ML estimates for known or invented materials (not simulated directly).

Calculations on Ga3Hf (No. 139) with ML-DFT-r2SCAN yield a phonon-limited resistivity at 300 K of 11.7 μΩ cm.